Learned estimates of DFT results for known or invented materials:

Formula & Space group & Theory & Result \\
\hline
Sr2VO4Cl & Pbcm & ML-r2SCAN, quasi-harmonic to first order & direction-averaged linear expansion coefficient α$_L$(300 K) computed with the r2SCAN functional 15.2 10⁻⁶/K \\
Sr4Co3O10 & P21/c & ML-r2SCAN, quasi-harmonic to first order & direction-averaged linear expansion coefficient α$_L$(300 K) computed with the r2SCAN functional 12.3 10⁻⁶/K \\
GeTi4Se8 & F-43m & ML-r2SCAN & mean linear CTE at room temperature 12.4 10⁻⁶/K \\
HfB & Cmcm & ML-r2SCAN & mean linear CTE at room temperature 5.8 10⁻⁶/K \\
Mg$_5$Ga$_2$Sb$_6$ & Pbam, orthorhombic & ML-r2SCAN+rVV10, quasi-harmonic to first order & direction-averaged linear expansion coefficient α$_L$(300 K) computed with the r2SCAN functional 14.5 10⁻⁶/K \\
SrSi8Ni2PtAu3 & Cm & ML-r2SCAN, quasi-harmonic to first order & direction-averaged linear expansion coefficient α$_L$(300 K) computed with the r2SCAN functional 9.9 10⁻⁶/K \\
BaAc2O4 & Fd-3m & ML-r2SCAN+rVV10, quasi-harmonic to first order & direction-averaged linear expansion coefficient α$_L$(300 K) computed with the r2SCAN functional 5.8 10⁻⁶/K \\
ZrSc & P$\bar{6}$m2, hexagonal & ML-r2SCAN+rVV10, quasi-harmonic to first order & direction-averaged linear expansion coefficient α$_L$(300 K) computed with the r2SCAN functional 7.9 10⁻⁶/K \\
MnP & Fm-3m & ML-r2SCAN & mean linear CTE at room temperature 13.5 10⁻⁶/K \\
Ti$_3$V$_2$In$_5$O$_5$ & P$\bar{1}$, triclinic & ML-r2SCAN, quasi-harmonic to first order & direction-averaged linear expansion coefficient α$_L$(300 K) computed with the r2SCAN functional 12.2 10⁻⁶/K \\
manganese(IV) selenite & P2$_1$/c, monoclinic & ML-r2SCAN, quasi-harmonic to first order & direction-averaged linear expansion coefficient α$_L$(300 K) computed with the r2SCAN functional 8.9 10⁻⁶/K \\
Ta$_4$Nb$_2$Co$_3$O$_{18}$ & P1, triclinic & ML-r2SCAN+U & mean linear CTE at room temperature 5.3 10⁻⁶/K \\